Estimates, from a fitted model

For each compound: ML-estimated in-plane lattice constant [angstroms]; ML-estimated room-temperature thermal conductivity [W/(cm K)]; ML-estimated Debye characteristic temperature [K]; ML-estimated volume per atom [Å³]; ML-estimated compression modulus [GPa]
Bi6Rh7Yb4 (Im-3m, #229) = 7.4, 0.092, 190, 20.3, 114
CeNi13 (Fm-3c) = 8.0, 0.338, 400, 12.08, 176
AlCo2 (I4/mmm) = 3.39, 0.311, 480, 11.66, 165
ZnPb2F6 (I4/mmm) = 4.63, 0.0106, 250, 14.27, 62
GdAlPd0.7Ge0.3 (I4_1md, #109) = 7.3, 0.097, 260, 20.3, 87
Mn3Cu0.76Ni0.24N0.93 (Pm-3m, #221) = 3.87, 0.102, 430, 12.01, 126
Na2Bi4.25Ga0.75AuO11 (P4/mbm) = 10.0, 0.0108, 260, 14.89, 64
BrOTb (P4/nmm, #129) = 3.90, 0.0308, 240, 20.0, 49.2
Ni0.75Ca0.25O (Fm-3m) = 5.77, 0.119, 560, 10.13, 170
MgBaCr2O8 (P43212) = 5.78, 0.0270, 360, 14.49, 55
Sb3Sr (P4/mmm, #123) = 5.84, 0.059, 180, 31.0, 35.5
BiBr6NaRb2 (Fm-3m, #225) = 11.1, 0.00359, 140, 36.0, 16.3
NbO12Sr4Te3 (R-3m, #166) = 7.6, 0.0102, 310, 16.33, 55
Ta0.99Zr0.01 (Im-3m) = 3.47, 0.57, 250, 18.09, 194
Ca5Ge9MnO33Sr9 (P-6, #174) = 9.8, 0.0198, 390, 14.95, 90
HoPd2Si (Fm-3m, #225) = 7.5, 0.101, 250, 17.04, 132